Within an ML model of a learned potential, amorphous Sb20Ge8Ga13S59 is found to have a density ρ of 3.7 g/cm3.
amorphous Si79Sr14Sc7 oxynitride with 14% N was studied in an ML model of a learned potential, where its density ρ equals 2.8 g/cm3.
Within an ML model of a learned potential, amorphous Ga17Te83 is found to have a density ρ of 5.5 g/cm3.
amorphous Mg56Si38Ti6 oxynitride with 28% N was studied in an ML model of a learned potential, where its density ρ equals 2.9 g/cm3.
Within an ML model of a learned potential, glassy Ge0.07Sb0.12Te0.57Se0.24 is found to have a density ρ of 5.4 g/cm3.
glassy Si0.47Mg0.29La0.24O1.59 was studied in an ML model of a learned potential, where its density ρ equals 3.7 g/cm3.
Within an ML model of a learned potential, amorphous S42Mg41Sr17 oxynitride with 20% N is found to have a density ρ of 3.5 g/cm3.
Within an ML model of a learned potential, glassy Ge0.73Mg0.27O1.73 is found to have a density ρ of 3.4 g/cm3.
amorphous Al73Mg27 oxide was studied in an ML model of a learned potential, where its density ρ equals 2.9 g/cm3.
glassy silicon yttrium aluminum oxynitride (Y/(Si+Y+Al) = 0.36, Al/(Si+Y+Al) = 0.14, N/(N+O) = 0.37) was studied in an ML model of a learned potential, where its density ρ equals 3.8 g/cm3.
amorphous Si52Sr41Y7 oxide was studied in an ML model of a learned potential, where its density ρ equals 3.5 g/cm3.
glassy Ge0.09As0.66Te0.25 was studied in an ML model of a learned potential, where its density ρ equals 5.0 g/cm3.